Compound; Space group; Method; Estimated electronic band gap Eg with SOC included [eV]
C14H18At2N2Pd; P-1; ML-HSE; 2.90